Rough figures, taken from calculations and perturbed at random.

The short answer is that the approximate PBE0 association energy for (Mg_Sc-H_i) (q = -2) from Mg_Sc (q = -1) + H_i (q = -1) (positive if bound) for the Mg_Sc-H_i associate in cubic scandium sesquioxide (Ia-3) is -0.01 eV.
Using approximate HSE06, we find that the association energy for Fermi energy at the valence band edge (positive if bound) for S on O's site next to Si on Zn's site in wurtzite ZnO (P63mc) (remark: the host may rearrange around S_O(+2)) is about -1.1 eV.
[approximate PBE0] The association energy for (C_N-Vac_Al) (q = -4) from C_N (q = -1) + Vac_Al (q = -3) (positive if bound) for C on N's site next to a vacancy of Al in wurtzite AlN (P63mc) (remark: C_N–v_Al(-4) may not be converged; C_N–v_Al can rearrange into a lower defect; v_Al can rearrange into a lower defect) is about -1.90 eV.
In this work, the association energy for (F_O-F_O) (q = +2) from F_O (q = +1) + F_O (q = +1) (positive if bound) for the F_O-F_O associate in rutile germanium(IV) oxide (P42/mnm) at the approximate PBE0 level is -0.8 eV.
At the approximate HSE06 level, the association energy for Fermi level at the host's own trapped hole's level (positive if bound) for W on Hf's site next to interstitial H in HfZrO4 (Pc, an ordered alloy) is about -0.23 eV.
